Rough figures, taken from calculations and perturbed at random.

The approximate r2SCAN (Ansatz, on a learned potential's structure, mesh ang: 45) value of the segregation energy per defect for the Σ9(114) copper grain boundary containing an interstitial oxygen impurity at position 1 is -1.23 eV.
For the segregation energy per defect for a (10-13) grain boundary in Ru with C in hole 1 and C for its roomy atom, the approximate r2SCAN (Ansatz, relaxing) value is -0.12 eV.
Checked the approximate r²SCAN segregation energy per defect for the 3-fold supercell of a Σ3(111) copper grain boundary containing a monovacancy at the most compressed site and got -0.33 eV.
We report the approximate r2SCAN (VASP, on a learned potential's structure, coarse mesh) segregation energy per defect for the Ru (101̄1) GB + 2 C (interstitial, sites 1 and 3) as -0.19 eV.
Within approximate r²SCAN, the segregation energy per defect for a (10-12) grain boundary in Ru with C in hole 1 and its roomy atom taken out, in a 2-fold cell comes to -0.92 eV.
